Compound, Functional, Density ρ [g/cm^3]
amorphous Se₀.₄₅Sb₀.₃₂As₀.₁₈Si₀.₀₅, an ML model of a learned potential, 4.88
amorphous Si₀.₅₇La₀.₃₂Y₀.₁₁Ox, an ML model of a learned potential, 4.05
amorphous Si73Mg27 oxide, an ML model of a learned potential, 2.36
amorphous Al45Ba44Si11 oxide, an ML model of a learned potential, 4.00
amorphous Si82La18 oxynitride with 22% N, an ML model of a learned potential, 3.27
amorphous Ta46As33Y16Sr5 oxide, an ML model of a learned potential, 5.61
amorphous Te₀.₅₉Ga₀.₂₁Ge₀.₂, an ML model of a learned potential, 5.21
amorphous Si61La31Mg8 oxide, an ML model of a learned potential, 3.73
amorphous Se₀.₄As₀.₃₃S₀.₁₂Si₀.₀₈Ge₀.₀₇, an ML model of a learned potential, 3.72
amorphous Si53Mg25Ta22 oxynitride with 28% N, an ML model of a learned potential, 4.14
amorphous Si74La16Al10 oxide, an ML model of a learned potential, 2.92
amorphous Si79Ta16Sc5 oxynitride with 20% N, an ML model of a learned potential, 3.35
amorphous Te₀.₅₁As₀.₂₅Se₀.₁Sb₀.₀₉Ge₀.₀₅, an ML model of a learned potential, 5.35
amorphous Se₀.₃₈As₀.₃Ga₀.₂Ge₀.₁₂, an ML model of a learned potential, 4.66
Ga₀.₆₄Si₀.₃₆ glass, an ML model of a learned potential, 4.32
amorphous Si78Ti15Al7 oxynitride with 27% N, an ML model of a learned potential, 2.65